Surrogate-model predictions

4H-SiC, Ti on the Si site next to an extra, interstitial Cr atom
functional: ML-predicted HSE06
fixed-charge binding energy for Ti_Si(0) + Cr_i(-1) → Ti_Si–Cr_i(-1): 1.1 eV

silicon, interstitially diffusing As, q = 0
functional: estimated HSE06
migration barrier: 0.29 eV

hexagonal La2O3 [P-3m1], nearest-neighbour configuration of C at a site normally held by La and Si on the La sublattice
functional: ML-estimated HSE06
remark: shallow levels aren't counted
0/-2 thermodynamic level (from VBM): 3.99 eV

monoclinic HfO2 [P21/c], Be replacing a Hf atom paired with Sr at a Hf site
functional: estimated HSE06
remark: shallow levels aren't counted
transition level above valence band (+1/0): 0.54 eV

corundum (Al2O3), vacancy left by a missing Al atom directly beside an extra C atom between lattice sites
functional: ML-estimated HSE06
binding energy (positive if they attract) (v_Al(-3) + C_i(+4) → v_Al–C_i(+1)): 6.31 eV

alpha-quartz SiO2, Hf_Si-I_O complex
functional: ML-HSE06
remark: shallow levels aren't counted
transition level above valence band (+2/+1): 0.96 eV

β-Si3N4, Mg on Si's site next to P on N's site
functional: ML-estimated HSE06
remark: shallow levels aren't counted
energy of the 0/-1 transition below the conduction band bottom: 3.65 eV

diamond, Pt_C-K_i complex
functional: ML-predicted HSE06
remark: shallow levels aren't counted
+2/+1 thermodynamic level (from VBM): 0.19 eV

cubic CaF2, nearest-neighbour configuration of Sn substituting for Ca and the F vacancy
functional: ML-estimated HSE06
remark: shallow levels aren't counted
ε(+1/0) above the valence band maximum: 7.09 eV

Si2N2O, Cu_i(+2), orthorhombic
functional: ML-estimated r2SCAN
long-range migration barrier: 0.43 eV

Y2O3 [Ia-3], +3 state of mobile interstitial Cl, bixbyite
functional: ML-predicted HSE06
migration enthalpy: 2.13 eV

BeO, diffusing Hf interstitials carrying total charge +4, wurtzite
functional: ML-predicted HSE06
migration enthalpy: 2.7 eV

wurtzite GaN [P63mc], interstitial F beside interstitial Cr
functional: ML-HSE06
binding energy (positive if they attract) (Cr_i(+1) + F_i(-1) → Cr_i–F_i(0)): 0.98 eV

zinc-blende ZnTe, diffusing C interstitials with charge -2
functional: surrogate HSE06
migration barrier: 0.91 eV

GaSb [F-43m], Mo in interstitial configuration in charge state +2, zinc-blende
functional: surrogate HSE06
rate-limiting migration barrier: 1.17 eV

monoclinic ZrO2 [P21/c], extra Cr atom between lattice sites and Ti on the Zr sublattice side by side
functional: estimated HSE06
remark: shallow levels aren't counted
charge transition level (+3/+2) below the conduction band minimum: 3.34 eV

bulk 2H-WSe2, P-on-W substitution adjacent to P on the Se sublattice
functional: surrogate HSE06
remark: shallow levels aren't counted
ε(0/-1) referenced to the valence band edge: 0.78 eV

HfZrO4 [Pc], Ta in interstitial configuration [+5], ordered ferroelectric
functional: ML-r2SCAN
hopping barrier for long-range diffusion: 2.46 eV

hafnon, HfSiO4, P on Si's site next to Sc on Si's site
functional: surrogate HSE06
remark: shallow levels aren't counted
ε(-2/-4) measured down from the conduction band edge: 0.49 eV

GaP [F-43m], +6 state of W interstitial, zinc-blende
functional: ML-predicted r2SCAN
migration barrier: 2.62 eV

YF3 [Pnma], +2 state of S(F) diffusing via V(F), orthorhombic
functional: ML-estimated r2SCAN
rate-limiting migration barrier: 1.01 eV

ZrN [Fm-3m], vacancy-assisted Cl on N sites (with V_N), rock-salt
functional: estimated r2SCAN
hopping barrier for long-range diffusion: 3.49 eV

zinc-blende BN, complex of the F-on-N substitution and a single Be atom replacing B at nearest-neighbour separation
functional: ML-estimated HSE06
remark: shallow levels aren't counted
0/-1 charge-state transition energy above the VBM: 4.56 eV

MgO, As_i in charge state +1, rock-salt
functional: ML-HSE06
diffusion barrier: 1.01 eV